- rhombohedral Zr2Pt6AlB (R-3m, #166): ML-r2SCAN meta-GGA L* 77.8
- hexagonal BaNiGa9 (P63/mmc, #194): ML-r2SCAN meta-GGA R(633 nm) 70.1 %
- cubic Rb2NaLaF6 (Fm-3m, #225): ML-r2SCAN shifted to the HSE06 gap ideal solar conversion efficiency of a 0.5 micron thick PV cell without phonon-assisted absorption 0.0 %
- monoclinic Si2Hf3 (C2/m, #12): ML-r2SCAN meta-GGA imaginary part of the dielectric constant at a wavelength of 633 nm 19.6
- junction between CdS0.4375Se0.5625 and In0.625Ga0.375As grown on Zn0.125Cd0.875S(001): ML-HSE06 + spin-orbit coupling estimated E_g(In0.625Ga0.375As) 0.555 eV
- trigonal Y6ZnSi2S14 (P3, #143): ML-r2SCAN meta-GGA glass limit of κ_lat 0.84 W m-1 K-1
- LaCoS3 (Pnma): ML-r2SCAN+rVV10 Ranganathan–Ostoja-Starzewski anisotropy index 0.42
- Sr2Zn4Ga3Ge (P-4m2): ML-r2SCAN meta-GGA product of resistivity and mean free path 14.1 ×10⁻¹⁶ Ω m²